Machine-learning estimates, not calculations

| formula | functional | remark | work of separation [J/m²] |
|---|---|---|---|
| Au(111)/NbO(110) (niobium monoxide structure) interface | surrogate r²SCAN+rVV10 | this method has passed no lab check, and failed one on pairs that react | 2.5 |
| trigonal PtSe2(0001) deposited on tetragonal RbN3(001) | surrogate r²SCAN+rVV10 | this method failed a lab check: work of separation | 0.2 |
| Cmcm YSi(010) on R-3c GaF3(11-20) | surrogate r²SCAN+rVV10 | this method failed a lab check: work of separation | 2.2 |
| V(110) on GeO2(100) (rutile structure) | surrogate r²SCAN+rVV10 | this method failed a lab check: a work of adhesion's change between two substrates | 5 |
| cubic C(111) deposited on cubic KBr(110) | surrogate r²SCAN+rVV10 | - | 0.3 |
| hexagonal Pt2Si3(0001) deposited on orthorhombic Sr2PdO3(001) | surrogate r²SCAN+rVV10 | this method failed a lab check: work of separation | 1.7 |
| orthorhombic ScGe(010) deposited on cubic TmIn3(110) | surrogate r²SCAN+rVV10 | - | 1.6 |
| R-3m SrZrN2(10-14) on P21/c NdCuS2(001) | surrogate r²SCAN+rVV10 | - | 0.9 |
| cubic Ag(110) deposited on cubic Co2FeAl(111) | surrogate r²SCAN+rVV10 | - | 2.7 |
| TiAl(101)/ZrSiO4(100) (zircon structure) interface | surrogate r²SCAN+rVV10 | this method failed a lab check: a work of adhesion's change between two substrates | 1.3 |
| P-3m1 Sb2Te(0001) on P-3m1 ZrS2(0001) | surrogate r²SCAN+rVV10 | this method failed a lab check: work of separation | 0.3 |
| cubic SrS(100) deposited on tetragonal CdZnTe2(100) [zincblende (110)] | surrogate r²SCAN+rVV10 | - | 0.5 |
| hexagonal AlTi4N3(0001) deposited on cubic SrF2(111) | surrogate r²SCAN+rVV10 | this method failed a lab check: work of separation | 0.8 |
| tetragonal AgGaTe2(110) deposited on cubic Mg2Si(110) | surrogate r²SCAN+rVV10 | - | 1.4 |
| cubic Rh(111) deposited on trigonal Pr2O2S(01-11) | surrogate r²SCAN+rVV10 | this method failed a lab check: work of separation | 1.8 |
| cubic Ir(111) deposited on cubic HoS(100) | surrogate r²SCAN+rVV10 | - | 2.7 |
| orthorhombic Pd2B(010) deposited on hexagonal Si3N4(10-10) | surrogate r²SCAN+rVV10 | this method failed a lab check: work of separation | 2.1 |
| tetragonal MnIr(101) deposited on cubic Ag(111) | surrogate r²SCAN+rVV10 | - | 2.7 |
| cubic Co2MnSi(111) deposited on cubic Co(110) | surrogate r²SCAN+rVV10 | - | 5.1 |
| tetragonal Ta2B(101) deposited on cubic RbCl(100) | surrogate r²SCAN+rVV10 | this method failed a lab check: work of separation | 0.7 |
| P42/mnm IrO2(110) on Fm-3m LaSb(100) | surrogate r²SCAN+rVV10 | - | 2.7 |
| Pm-3m KMgH3(110) on Fm-3m CaF2(111) | surrogate r²SCAN+rVV10 | - | 0.5 |
| monoclinic Hf2Te(100) deposited on cubic Li2Se(111) | surrogate r²SCAN+rVV10 | this method failed a lab check: work of separation | 0.6 |
| I4/mmm HfH2(101) on P63/mmc MgMoN2(10-12) | surrogate r²SCAN+rVV10 | this method failed a lab check: work of separation | 3 |
| Na(110)/Sn-terminated Ti2SnC(0001) (211 MAX structure) interface | surrogate r²SCAN+rVV10 | this method has passed no lab check, and failed one on pairs that react | 1.4 |
| tetragonal ZrH2(101) deposited on hexagonal SrAg5(10-10) | surrogate r²SCAN+rVV10 | - | 1.5 |
| Cmcm Sr2Ta2O7(010) on Pnma Ca3SiO(100) | surrogate r²SCAN+rVV10 | - | 1.3 |
| tetragonal MoB(001) deposited on orthorhombic Cs2P3(001) | surrogate r²SCAN+rVV10 | this method failed a lab check: work of separation | 0.5 |
| hexagonal Be(0001) deposited on monoclinic NbTe2(20-1) | surrogate r²SCAN+rVV10 | - | 0.5 |
| hexagonal BeO(11-20) deposited on cubic LiF(100) | surrogate r²SCAN+rVV10 | - | 0.4 |
| I41md NbAs(001) on Pm-3n Nb3Au(100) | surrogate r²SCAN+rVV10 | - | 4.3 |
| P42/m La2Pd2O5(100) on P-4m2 AlInP2(100) [zincblende (110)] | surrogate r²SCAN+rVV10 | - | 1.6 |